crystal; theory; remark; predicted gap with tail states [eV]
amorphous Ge95Mg5 oxide; ML-r²SCAN; a learned potential made the glass; 3.63